Learned estimates of DFT results for materials that may not exist.

According to ML-r²SCAN, CoRuSn2 intermetallic in #123 has an absorption of a small sphere in water (700 to 1350 nm) of 6.4 μm²/μm³.
At the ML-r²SCAN level, Ca4Pd3Ag intermetallic in #25 shows an absorption of a small sphere in water (700 to 1350 nm) of 6.3 μm²/μm³.
According to ML-r²SCAN, Ta3W3In2 intermetallic in #155 has an absorption of a small sphere in water (700 to 1350 nm) of 4.1 μm²/μm³.
At the ML-r²SCAN level, Sr2CaPt4Sn3 intermetallic in #115 shows an absorption of a small sphere in water (700 to 1350 nm) of 7.4 μm²/μm³.